Task: estimate the ML-r2SCAN+rVV10 result for a-Ge0.4Si0.37Te0.17Se0.06 (remark: a learned potential made the glass).
Answer: formation energy 0.1 eV/atom

Task: estimate the ML-r2SCAN with HSE06 band edges result for a F atom occupying an O lattice site in monoclinic LiNdO2 (No. 14) (remark: further charges may be stable; 4f levels left out).
Answer: transition level above valence band (0/-1) 4.9 eV

Task: estimate the ML-DFT-r2SCAN result for HfGa3 on GaAs(110).
Answer: interface energy 1.0 J/m²

Q: What does ML-r2SCAN with HSE06's shift give for a-Zn0.46Si0.44Zr0.1O1.54 (remark: a learned potential made the glass; this method failed a lab check)?
A: The predicted Tauc gap is 4.7 eV.